Estimated by a model fitted to DFT

estimated r²SCAN+rVV10 gives NbTe2(20-1)/Ni2B(211) a separation work of 1.34 J/m^2.

estimated r²SCAN+rVV10 predicts that La2O2Te(103)/RbYS2(10-14) has a separation work of 1.05 J/m^2.

estimated r²SCAN+rVV10 predicts that Ti5Te4(110)/NbGa3(101) has a separation work of 1.34 J/m^2.

estimated r²SCAN+rVV10 predicts that P63/mmc Cd(0001) on F-43m AlP(110) (remark: this method failed a lab check: work of separation) has a separation work of 0.65 J/m^2.

estimated r²SCAN+rVV10 predicts that Co2FeSi(110)/PbClF(001) (remark: this method failed a lab check: work of separation) has a separation work of 0.61 J/m^2.

estimated r²SCAN+rVV10 predicts that SrRuO3(010)/AlInP2(001) [zincblende (100)] (remark: this method failed a lab check: work of separation) has a separation work of 1.96 J/m^2.

estimated r²SCAN+rVV10 gives YPt2(111)/ScGe(001) a separation work of 2.95 J/m^2.

estimated r²SCAN+rVV10 predicts that Ti3AlC2(0001)/PtTe(0001) has a separation work of 2.69 J/m^2.